Machine-learning estimates, not calculations

Pm-3m ScPt (110) grown on Fdd2 Y3Ge5 (001) by surrogate r²SCAN+rVV10 => work of separation per unit area 2.17 J m⁻²
Pm-3m Ni3Ge (110) grown on Fm-3m Au (110) by surrogate r²SCAN+rVV10 => work of separation per unit area 3.18 J m⁻²